Within ML-r2SCAN, the (010) surface of PrCd2Si2As7 in Pna21 (from the bulk band edges) (remark: 4f levels left out) is found to have an IP of 4.95 eV.

The (20-1) surface of MgCdZnO3 in P21 (from the bulk band edges) was studied in ML-HSE06, where its IP equals 6.81 eV.

Within ML-r2SCAN, the (112̄0) face of hexagonal Be₃N₂ (from the bulk band edges) is found to have an IP of 5.72 eV.

The (110) face of C₁₄H₁₄Cl₂N₂O₄Zn in C2/c (from the bulk band edges) was studied in ML-r2SCAN, where its IP equals 6.52 eV.

Within ML-r2SCAN, the (010) face of Ba₃Se₄O₁₁ in P1̄ (from the bulk band edges) is found to have an IP of 6.01 eV.

The (101̄) face of Li₅GeP₃ in P2/m (from the bulk band edges) was studied in ML-r2SCAN, where its IP equals 3.75 eV.

The (112̄1) face of HfZrO₄ in P3m1 (from the bulk band edges) was studied in ML-r2SCAN, where its IP equals 7.26 eV.

The (101) face of Na₂Rh₂OSe₂F₂ in I4/mmm (from the bulk band edges) was studied in ML-HSE06, where its IP equals 5.05 eV.

Within ML-HSE06, the (010) face of NaCaAs₃O₉ in P1̄ (from the bulk band edges) is found to have an IP of 9.03 eV.

The (001) face of GaOCl in Pmmn (from the bulk band edges) was studied in ML-r2SCAN+rVV10, where its IP equals 8.18 eV.

The (101̄) face of Ba₆Sb₃P in P2₁/c (from the bulk band edges) was studied in ML-HSE06, where its IP equals 3.18 eV.

Within ML-HSE06, the (010) face of Cs₂P₂O₄ in Pbam (from the bulk band edges) is found to have an IP of 5.10 eV.

Within ML-r2SCAN, the (103) face of La₂WO₆ in I4̄2m (from the bulk band edges) is found to have an IP of 6.76 eV.

The (210) surface of SnSi26C27 in F-43m (from the bulk band edges) was studied in ML-HSE06, where its IP equals 6.06 eV.

Within ML-r2SCAN, the (111) surface of Cu2HfTe3 in C2/m (from the bulk band edges) is found to have an IP of 4.46 eV.

The (101̄1) face of Rb₂Pb(SeO₄)₂ in R3̄m (from the bulk band edges) was studied in ML-r2SCAN, where its IP equals 5.80 eV.